The numbers that follow are not calculations or measurements: all are machine-learned estimates of what the specified method would give. Some random noise has been added.

Estimated HSE06 association energy (energy released on pairing, with all species neutral) for In on a host lattice site and a substitutional Na atom side by side in silicon: 1.6 eV.
Within the estimated r2SCAN approximation, the interface segregation energy (lowest-energy interface site minus semiconductor bulk site) for an interface between ZrSi2 and SiGe(110) containing Pd at an interstitial site (remark: an idealized interface) takes the value -2.2 eV.
With estimated HSE06, the binding energy for N at an interstitial site paired with the Ag_Ge substitutional defect at nearest-neighbour distance in SiGe (remark: all defects neutral) is 1.4 eV.
When one Ta atom in an interstitial position immediately neighbouring Zn at an interstitial site in Si (Fd-3m) (remark: all defects neutral) is treated with estimated HSE06, the defect-defect binding energy is 1.0 eV.
Note that the estimated HSE06 neutral-pair binding energy (positive when the pair is more stable than its separate neutral parts) for substitutional Be and substitutional Sr side by side in silicon is 1.98 eV.
Using estimated r2SCAN+rVV10, we find that the relaxed work of separation (cost per unit area of detaching the film, with the impurity on the more favourable face) for Ni(111) on rutile-type SnO2(100) with 0.42 ML of F between them (remark: this method failed a lab check: a work of adhesion's change between two substrates) is 1.7 J/m².
For a system consisting of a dopant-vacancy complex of composition BeSe2V in germanium, the estimated HSE06 total binding energy (neutral cluster relative to all its separate neutral parts, positive if bound) is 5.14 eV.
The short answer is that the estimated HSE06 pair binding energy for the Zn_i defect immediately neighbouring the Y_Ge substitutional defect in germanium (remark: all defects neutral) is 2.94 eV.
